Rough figures, taken from calculations and perturbed at random.

Our approximate DFT (r2SCAN) estimate of the E_bind (energy released on pairing) for (C_Si-Hf_Si)^{+} formed from C_Si^{+} + Hf_Si^{0} for the Hf_Si–C_Si pair in β-Si3N4 (P63/m, No. 176) is about 1.24 eV.
Approximate hybrid DFT (HSE06) E_bind (energy released on pairing) for (In_Hf-N_O)^{3+} formed from In_Hf^{-} + N_O^{4+} for the N_O–In_Hf pair in m-HfO2: 1.68 eV.
Here the E_bind (energy released on pairing) for (Mg_Hf-Ta_Hf)^{-} formed from Mg_Hf^{2-} + Ta_Hf^{+} for the Ta_Hf–Mg_Hf pair in m-HfO2 is given by approximate PBE0 as about 0.70 eV.
Entry for the Ge_Ga–Fe_Ga pair in wurtzite GaN: approximate hybrid DFT (HSE06) E_bind (energy released on pairing) for Fermi level at the conduction band minimum = about 1.03 eV.
For the V_Si–P_Si pair in diamond cubic Si, the approximate hybrid DFT (HSE06) E_bind (energy released on pairing) for (P_Si-V_Si)^{0} formed from P_Si^{+} + V_Si^{-} is 1.6 eV.
Approximate hybrid DFT (HSE06) puts the E_bind (energy released on pairing) for (B_Ga-N_As)^{0} formed from B_Ga^{0} + N_As^{0} for the N_As–B_Ga pair in zinc-blende GaAs (F-43m, No. 216) at about -0.4 eV.
Next is the V_O–Hf_Al pair in rhombohedral perovskite LaAlO3, where approximate hybrid DFT (HSE06) puts the E_bind (energy released on pairing) for (Hf_Al-V_O)^{+} formed from Hf_Al^{+} + V_O^{0} at 0.15 eV.
If you need the E_bind (energy released on pairing) for (C_N-H_i)^{+} formed from C_N^{0} + H_i^{+} for C on N's site next to interstitial H in wurtzite AlN (P63mc), approximate PBE0 gives about 0.85 eV.
For Sn on Hf's site next to a vacancy of O in monoclinic HfO2 (P21/c), approximate hybrid DFT (HSE06) gives the E_bind (energy released on pairing) for Fermi level at the conduction band minimum as 1.41 eV.
Question: For Au on Si's site next to interstitial C in diamond cubic Si (Fd-3m) (remark: Au_Si–C_i can rearrange into a lower defect), what is the E_bind (energy released on pairing) for Fermi level at the conduction band minimum in approximate hybrid DFT (HSE06)? Answer: 1.11 eV.
Density functional theory with approximate PBE0 puts the E_bind (energy released on pairing) for (C_O-N_O)^{-} formed from C_O^{0} + N_O^{-} for the N_O–C_O pair in α-Al2O3 (R-3c, No. 167) at about 0.50 eV.
